Estimates for ideal, clean interfaces

Within ML-r2SCAN+rVV10, CaZn2As2 (0001) [P-3m1] deposited on HfO2 (101) [P42/nmc] is found to have a work of separation of 0.79 J/m².